Crystal & Functional & Valence offset (film less substrate) [eV] \\
\hline
ZnRh₂O₄ (110)/Si (110), coincidence cell 2 & ML-r2SCAN+rVV10 with HSE06 band edges & -1.12 \\